Estimated by a model fitted to DFT

crystal & symmetry & system & functional & remark & result \\
\hline
4H-silicon carbide & - & complex formed by potassium substituting for carbon and chromium in an interstitial position & ML-DFT-HSE06 & shallow levels aren't counted & transition level above valence band (+1/0) 1.19 eV \\
monoclinic hafnium oxide & P2$_1$/c & complex formed by carbon substituting for hafnium and sodium in an interstitial position & ML-predicted DFT-HSE06 & - & binding energy (positive if they attract) (C_Hf(-4) + Na_i(-1) → C_Hf–Na_i(-5)) 2.58 eV \\